{"compound": "AgTe5 (010)", "space_group": "Cmcm", "method": "ML-r2SCAN+rVV10", "workfunction [eV]": 4.84}